Properties predicted by machine learning for real and hypothetical materials (not calculations):

- Ni(111) on LiCl(110) (rock salt structure): ML-r²SCAN+rVV10 with HSE06 band edges Φ$_{Bn}$ 3.70 eV
- Ag(001)–rock salt-type LiF(001) interface: ML-r²SCAN+rVV10 with HSE06 band edges Φ$_{Bn}$ 6.07 eV
- Mo(110)–wurtzite-type ZnO(10$\bar{1}$0) interface: ML-r²SCAN+rVV10 with HSE06 band edges Φ$_{Bn}$ -0.16 eV
- Pt(001) on TiO2(100) (rutile structure): ML-r²SCAN+rVV10 with HSE06 band edges Φ$_{Bn}$ 0.59 eV
- RuAl(110) on Pb-ended PbTiO3(100) (tetragonal perovskite structure): ML-r²SCAN+rVV10 with HSE06 band edges Φ$_{Bn}$ 1.08 eV
- Ru(0001)–C(001) (diamond type) interface: ML-r²SCAN+rVV10 with HSE06 band edges Φ$_{Bn}$ 4.46 eV
- Nb(110)–BaO-terminated cubic perovskite-type BaSnO$_{3}$(001) interface: ML-r²SCAN+rVV10 with HSE06 band edges Φ$_{Bn}$ -0.73 eV
- Os(0001)–C(110) (diamond type) interface: ML-r²SCAN+rVV10 with HSE06 band edges Φ$_{Bn}$ 4.18 eV
- Ti(0001)–orthorhombic perovskite-type YAlO$_{3}$(001) interface: ML-r²SCAN+rVV10 with HSE06 band edges Φ$_{Bn}$ 2.54 eV
- TiN(001) on LaScO3(001) (orthorhombic perovskite structure): ML-r²SCAN+rVV10 with HSE06 band edges Φ$_{Bn}$ 1.67 eV
- Rh(111)–In$_{2}$O$_{3}$(11$\bar{2}$0) (corundum type) interface: ML-r²SCAN+rVV10 with HSE06 band edges Φ$_{Bn}$ -0.15 eV
- RuAl(110) on CdF2(111) (fluorite structure): ML-r²SCAN+rVV10 with HSE06 band edges Φ$_{Bn}$ 0.30 eV
- Zn(0001)–SiC(110) (zinc blende type) interface: ML-r²SCAN+rVV10 with HSE06 band edges Φ$_{Bn}$ 0.56 eV
- TiN(001)–scheelite-type BaWO$_{4}$(001) interface: ML-r²SCAN+rVV10 with HSE06 band edges Φ$_{Bn}$ 1.02 eV
- Ag(001)–wolframite-type InTaO$_{4}$(010) interface: ML-r²SCAN+rVV10 with HSE06 band edges Φ$_{Bn}$ 2.09 eV
- Na(110)–lithium niobate-type LiNbO$_{3}$(11$\bar{2}$0) interface: ML-r²SCAN+rVV10 with HSE06 band edges Φ$_{Bn}$ 0.30 eV